ML-r2SCAN+rVV10 gives a trigonal Nd<sub>2</sub>O<sub>2</sub>S(0001)/hexagonal InN(11-20) junction (remark: this method failed a lab check) an interface separation energy of 1.36 J m⁻². ML-r2SCAN+rVV10 predicts that a cubic SrF<sub>2</sub>(111)/cubic BaSe(100) junction (remark: this method failed a lab check) has an interface separation energy of 0.42 J m⁻². ML-r2SCAN+rVV10 predicts that Im-3m Ta(100) on R-3m RbErO2(10-14) (remark: this method failed a lab check) has an interface separation energy of 1.28 J m⁻². ML-r2SCAN+rVV10 gives a hexagonal PtSb(10-10)/anti-K2NiF4-type Ca<sub>4</sub>P<sub>2</sub>O(110) junction (remark: this method failed a lab check) an interface separation energy of 1.04 J m⁻². ML-r2SCAN+rVV10 predicts that a body-centered cubic Mo(100)/orthorhombic BaCl<sub>2</sub>(001) junction (remark: this method failed a lab check) has an interface separation energy of 0.78 J m⁻². ML-r2SCAN+rVV10 gives a pyroxene-type BiGaO<sub>3</sub>(001)/orthorhombic GeAsSe(001) junction (remark: this method failed a lab check) an interface separation energy of 0.29 J m⁻². ML-r2SCAN+rVV10 predicts that a trigonal PtSe<sub>2</sub>(0001)/cubic ScNiSb(110) junction, fit 2 (remark: this method failed a lab check) has an interface separation energy of 1.04 J m⁻². ML-r2SCAN+rVV10 gives a tetragonal WSi<sub>2</sub>(110)/tetragonal CuGaS<sub>2</sub>(101) junction (remark: this method failed a lab check) an interface separation energy of 1.38 J m⁻².